Learned estimates of DFT results for real and hypothetical materials (not first-principles results).

Rb<sub>3</sub>TaF<sub>8</sub> in P6<sub>3</sub>mc; ML-r2SCAN shifted to the HSE06 gap; estimated E<sub>onset</sub> − E<sub>g</sub>: 0.555 eV
Na<sub>2</sub>ZnGeSe<sub>4</sub> in C2; ML-r2SCAN+rVV10 shifted to the HSE06 gap; estimated E<sub>onset</sub> − E<sub>g</sub>: 0.172 eV
CoTeF5 in C2/c; ML-r2SCAN+U shifted to the HSE06 gap; estimated E<sub>onset</sub> − E<sub>g</sub>: 0.224 eV
GeCuSb2 in P-421m; ML-r2SCAN+rVV10 shifted to the HSE06 gap; estimated E<sub>onset</sub> − E<sub>g</sub>: 0.275 eV
C<sub>20</sub>H<sub>16</sub>N<sub>4</sub>O<sub>16</sub>Yb<sub>2</sub> in P-1; ML-r2SCAN+rVV10 shifted to the HSE06 gap; estimated E<sub>onset</sub> − E<sub>g</sub>: 0.032 eV
Mn2CrSi8O22 in P1; ML-r2SCAN+U shifted to the HSE06 gap; estimated E<sub>onset</sub> − E<sub>g</sub>: 0.060 eV
B<sub>16</sub>H<sub>36</sub>Ag<sub>2</sub>N<sub>8</sub>O<sub>8</sub> in P-1; ML-r2SCAN+rVV10 shifted to the HSE06 gap; estimated E<sub>onset</sub> − E<sub>g</sub>: 0.263 eV
Rb3KAg2P2 in Pm; ML-r2SCAN+rVV10 shifted to the HSE06 gap; estimated E<sub>onset</sub> − E<sub>g</sub>: 0.331 eV